Estimates, from a fitted model

ML-estimated bulk modulus [GPa]:
Hf₄S₅N₂ | 110
Li₉Cd₃Sb₅ | 35
CeFeAu | 80
SrCoO2 | 100
ZnGe | 66
MgS₀.₈₅Se₀.₁₅ | 72
Nb₂SnRh | 190
CuBiMoO | 100
EuFe₃P₂Sb | 64
Ir0.4Ru0.6 | 320
NbClO2 | 35
MnAgSb | 53
HfTi₂Se₆ | 39
Sn₃EuRh | 68
SnCu2 | 100
LiAl₀.₁₁Fe₀.₈₉Si₂O₆ | 120
TiFO | 130
CaZnNiAs₂ | 65
P4/nmm NdMnAsO0.98F0.02 | 75
Ta6Si | 210
MgSbO3 | 120
Na₂Hf₃OF₁₂ | 78
Mo₂CTe | 140
KGe2CrO6 | 90